Estimates for ideal, clean interfaces

ML-predicted r²SCAN+rVV10 gives a NbTe₄(111)/Ni₃N(0001) junction a W_sep of 2.36 J m-2.
ML-predicted r²SCAN+rVV10 predicts that a hexagonal NbN(10-12)/Cu₂ZnSiS₄(010) junction (remark: this method failed a lab check: work of separation) has a W_sep of 2.02 J m-2.
ML-predicted r²SCAN+rVV10 gives a Nb₃Si₂(100)/MgCN₂(01-12) junction (remark: this method failed a lab check: work of separation) a W_sep of 1.28 J m-2.
ML-predicted r²SCAN+rVV10 gives a TiAlN₂(001) [rock salt (100)]/Pt₃Te₄(0001) junction a W_sep of 1.38 J m-2.
ML-predicted r²SCAN+rVV10 predicts that P4/mmm TiAl(001) on P42/mnm IrO2(101) has a W_sep of 7.08 J m-2.
ML-predicted r²SCAN+rVV10 predicts that a Ta(110)/Ta₅B₆(010) junction has a W_sep of 6.3 J m-2.
ML-predicted r²SCAN+rVV10 predicts that Be(0001) in contact with tetragonal zirconia-type ZrO₂(101) (remark: this method failed a lab check: a work of adhesion's change between two substrates) has a W_sep of 1.36 J m-2.
ML-predicted r²SCAN+rVV10 gives a Nb₂GaC(0001)/hexagonal YSi₂(11-20) junction a W_sep of 3.51 J m-2.